Surrogate-model predictions

Q: What does ML-estimated hybrid DFT (HSE06) give for the C–Mg complex (C_i–Mg_B) in h-BN (P63/mmc)?
A: The pairing energy (E_F at the CBM, energy cost of separating the pair) is -0.21 eV.

Task: estimate the ML-estimated hybrid DFT (HSE06) result for the Cr–F complex (Cr_i–F_O) in tetragonal rutile SnO2.
Answer: pairing energy (neutral defects, energy cost of separating the pair) 0.25 eV